ML estimates for known or invented materials.

[ML-r2SCAN meta-GGA] Ti7HfSr8O24 (space group I4mm), neutral Hf vacancy, Hf-rich limit: defect formation enthalpy ΔHf = 15.0 eV
[ML-r²SCAN+rVV10] orthorhombic Ca3Ti2O7(110) on a tetragonal AgAlTe2(110) substrate (remark: this method failed a lab check): W_sep = 0.9 J/m2
[ML-HSE06 + spin-orbit coupling] InxGa1−xAs (x = 0.3125)–InxAl1−xP (x = 0.625) heterointerface, pseudomorphic on GaAs(001) (remark: this method failed a lab check): valence band offset Ev(first layer) − Ev(second layer) = 0.7 eV
[ML-r2SCAN meta-GGA] Sc4BN3 (space group C2/m): predicted E_gap = 0.0 eV
[ML-r²SCAN+rVV10 with HSE06 band edges] Re(0001)/polar orthorhombic hafnia-structured HfO2(110): n-SBH = 2.6 eV
[ML-HSE06 hybrid DFT] GaAlSm2N4 (space group Pmc2_1): ΔEf = -1.2 eV per atom
[an ML model of a learned potential] amorphous Si0.72Ta0.24Y0.04O1.07N0.69: density = 4.2 g/cm^3
[ML-r2SCAN meta-GGA] Be (space group Im-3m), dilute Zn solute: enthalpy of solution from the pure element = 0.9 eV